Estimates for ideal, clean interfaces

Fd-3m TiW(100) [bcc (100)] on top of P6/mmm SrPd5(10-10) / ML-r2SCAN+rVV10 / work of separation 4.76 J/m²
Cmcm NiB(111) on Cmcm CaPtO3(010) / ML-r2SCAN+rVV10 (remark: this method failed a lab check: work of separation) / work of separation 1.14 J/m²
P63/mmc Cd(10-10) on P63/mmc Pt2B(10-10) / ML-r2SCAN+rVV10 / work of separation 2.36 J/m²
P4132 Mo3Al2C(100) on Cmcm TiSi2(001) / ML-r2SCAN+rVV10 / work of separation 3.45 J/m²
Pm-3m TmMg(110) on top of P6/mmm YbSi2(10-11) / ML-r2SCAN+rVV10 / work of separation 2.19 J/m²
P6/mmm YGa2(10-11) on top of Fm-3m DyH2(111) / ML-r2SCAN+rVV10 / work of separation 1.52 J/m²
P4/nmm PaAs2(001) on top of P6_3/mmc PtSb(10-10) / ML-r2SCAN+rVV10 / work of separation 0.77 J/m²
P6_3/mmc BaAgSb(11-20) on top of Pnnm CaCl2(110) / ML-r2SCAN+rVV10 / work of separation 0.41 J/m²
P4_2/nmc ZrO2(001) on top of Fd-3m MgAl2O4(100) / ML-r2SCAN+rVV10 / work of separation 3.08 J/m²
Mg-terminated KMgF3(001) with a Pd(001) overlayer / ML-r2SCAN+rVV10 (remark: this method failed a lab check: a work of adhesion's change between two substrates) / work of separation 0.61 J/m²
C2/m Ni3Sn4(001) on top of Pm-3m YMg(100) / ML-r2SCAN+rVV10 / work of separation 2.53 J/m²
I4/mmm TiGa3(112) on Ibam Ti6Ge5(010) / ML-r2SCAN+rVV10 / work of separation 2.71 J/m²
Fm-3m ZrB12(100) on top of I-42m Zr3GeO8(001) / ML-r2SCAN+rVV10 (remark: this method failed a lab check: work of separation) / work of separation 2.41 J/m²
Im-3m Ta(110) on P4/mcc TaTe4(100) / ML-r2SCAN+rVV10 / work of separation 2.1 J/m²
Pm-3m LaPb3(111) on top of P6_3/mmc Lu(10-11) / ML-r2SCAN+rVV10 / work of separation 2.24 J/m²
R-3m Bi3Se4(0001) on top of F-43m GaP(111)B / ML-r2SCAN+rVV10 (remark: this method failed a lab check: work of separation) / work of separation 0.54 J/m²
P6_3/mmc Ta2AlC(0001) on top of P-3m1 La2O3(01-11) / ML-r2SCAN+rVV10 (remark: this method failed a lab check: work of separation) / work of separation 1.8 J/m²
Pnma Nb2C(201) on P-3m1 PtSe2(0001) / ML-r2SCAN+rVV10 / work of separation 2.03 J/m²
I4/mmm VNi3(001) on top of Fm-3m PaAs(100) / ML-r2SCAN+rVV10 / work of separation 3.59 J/m²
Pm-3m PdCu3(100) on P-31m PbSb2O6(10-12) / ML-r2SCAN+rVV10 (remark: this method failed a lab check: work of separation) / work of separation 1.81 J/m²
P6/mmm NbB2(0001) on top of P4/mmm MnAl(001) / ML-r2SCAN+rVV10 / work of separation 5.21 J/m²
P-31c Ti3O(0001) on P63/mcm Ta5N6(0001) / ML-r2SCAN+rVV10 / work of separation 3.13 J/m²
Fm-3m Al(110) on top of Cmc2_1 Ag5SbS4(010) / ML-r2SCAN+rVV10 (remark: this method failed a lab check: work of separation) / work of separation 1.36 J/m²
P6/mmm MgB2(10-11) on top of Cmcm TiSi2(021) / ML-r2SCAN+rVV10 / work of separation 2.32 J/m²
I4_1md NbP(101) on top of Pnnm CuSe2(101) / ML-r2SCAN+rVV10 / work of separation 2.39 J/m²
P6_3/mmc Ho(10-10) on top of Pnma ZrPtGe(001) / ML-r2SCAN+rVV10 / work of separation 3.68 J/m²
I4/mcm Hf2Si(101) on top of I4/mmm MoSi2(001) / ML-r2SCAN+rVV10 / work of separation 3.74 J/m²
Pm-3m RuAl(110) on top of Pc Ag2ZnSiS4(010) / ML-r2SCAN+rVV10 (remark: this method failed a lab check: work of separation) / work of separation 1.56 J/m²
P4_2/m La2Pd2O5(110) on top of I4_122 CdAs2(110) / ML-r2SCAN+rVV10 / work of separation 1.06 J/m²
Fm-3m Cs2TeBr6(100) on top of Fm-3m MgS(100) / ML-r2SCAN+rVV10 / work of separation 0.15 J/m²
Pmmn Cu3Sn(100) on top of Pnma PdSi(011) / ML-r2SCAN+rVV10 / work of separation 2.24 J/m²
Si-terminated V3Si(111) with an Al(111) overlayer / ML-r2SCAN+rVV10 (remark: this method has passed no lab check, and failed one on pairs that react) / work of separation 2.83 J/m²